Be3B8O6N6 (Pmm2, No. 25) by ML-DFT (r2SCAN) => K0 156 GPa